Machine-learning estimates, not calculations

compound	theory	remark	ideal work of separation [J/m^2]
CoAl(110) coating on YTaO₄(1̄11)	estimated r2SCAN+rVV10	this method failed a lab check: a work of adhesion's change between two substrates	0.85
Ti₂O(011̄1) [P3̄m1]/NaInSe₂(101̄4) [R3̄m] junction	estimated r2SCAN+rVV10	this method failed a lab check: work of separation	1.84
ScS(100) [Fm3̄m]/ZrSi₂(001) [Cmcm] junction	estimated r2SCAN+rVV10	-	1.73
MgMoO₄(110) [C2/m]/KInTe₂(110) [I4/mcm] junction	estimated r2SCAN+rVV10	-	0.41